Calculated results with some random noise added

approximate HSE06 run on 4H-SiC, beryllium replacing silicon paired with vanadium replacing silicon finished: pairing energy (neutral defects, positive means attraction) = 1.8 eV